Estimated by a model fitted to DFT

Formula & Theory & Remark & Ideal work of separation [J m-2] \\
\hline
Hf$_{3}$Al$_{3}$C$_{5}$ (0001)/ZnSe (100) & surrogate r2SCAN+rVV10 & this method failed a lab check: work of separation & 1.6 \\